Rough figures, taken from calculations and perturbed at random.

With the approximate r2SCAN functional, the migration barrier (in all three dimensions) for interstitial La diffusion in cuprite Cu2O (3+ charge state) (remark: The lowest form's or the saddle's largest moves, in the smaller cell and then in HSE06, add up to over 0.8 Å, so HSE06's value is less sure) works out to about 0.68 eV.
The approximate HSE06 data give the migration barrier (within the (0 0 1) plane) for interstitial H diffusion in bulk 2H-MoS2 (1- charge state) as 0.6 eV.
The predicted migration barrier (along [0 0 1]) for Fe migration by the interstitial mechanism in TiO2 (P42/mnm, rutile, charge +3, unpaired electrons: 3) (remark: The test that the top is a first-order saddle didn't settle; If the spin changes on the way, to 5 unpaired electrons, the barrier in r2SCAN could be as low as 0.20 eV; In HSE06 the form with 5 unpaired electrons is 0.30 eV lower, and its own barrier is 0.24 eV), using approximate r2SCAN, is about 1.1 eV.
We consider P migration by the vacancy mechanism in InGaAs2 (P-4m2, ordered zinc-blende, on As's site, paired with a vacancy of As, charge +1), for which the approximate r2SCAN migration barrier (within the (0 0 1) plane) is about 2.84 eV.
Applied to interstitial N diffusion in zincblende ZnTe (neutral charge state, unpaired electrons: 1) (remark: The search reached its limit of time before it had tried every likely hop, so a lower path is likelier than usual), approximate r2SCAN gives the migration barrier (in all three dimensions) as about 0.6 eV.
With approximate r2SCAN, the migration barrier (in all three dimensions) for V_{Sn}-mediated Zr_{Sn} diffusion in rutile SnO2 (4- charge state) is 3.5 eV.
We report the approximate r2SCAN migration barrier (in all three dimensions) for V_{Zn}-mediated Mg_{Zn} diffusion in zincblende ZnS (2- charge state) as 1.31 eV.
Estimated migration barrier (along [0 0 1]) for interstitial Cr diffusion in α-quartz SiO2 (neutral charge state, unpaired electrons: 4) (approximate r2SCAN): 1.0 eV.
With approximate r2SCAN, the migration barrier (in all three dimensions) for interstitial Br diffusion in bixbyite Sc2O3 (1+ charge state) is 1.9 eV.
Using approximate r2SCAN, we find that the migration barrier (in all three dimensions) for interstitial Cl diffusion in corundum Al2O3 (1- charge state) (remark: In r2SCAN a form with the displaced host atom further from the guest, or the host further rearranged, lies up to 0.2 eV below the lowest compact form; The r2SCAN search in 270 sites also met a path whose top is at only about 0.8 eV) is about 0.82 eV.
With the approximate HSE06 functional, the migration barrier (along [1 2 -1]) for V_{Al}-mediated Zn_{Al} diffusion in corundum Al2O3 (4- charge state) (remark: The guest and the vacancy have formal charges of one sign, so they may repel, and be kept together only by the definition) works out to about 2.50 eV.
With approximate r2SCAN, the migration barrier (in all three dimensions) for Cu migration by the vacancy mechanism in ZnSe (F-43m, zinc-blende, on Zn's site, paired with a vacancy of Zn, charge -2, unpaired electrons: 1) is about 1.1 eV.
With approximate r2SCAN, the migration barrier (within the (0 0 1) plane) for V_{Ta}-mediated In_{Ta} diffusion in WC-type TaN is about 4.2 eV.
Evaluating the migration barrier (along [0 0 1]) for interstitial Na diffusion in α-quartz GeO2 (1+ charge state) (remark: 1 of the search's elastic bands or relaxations gave no result, which could hide a lower path) with approximate HSE06 gives 0.09 eV.
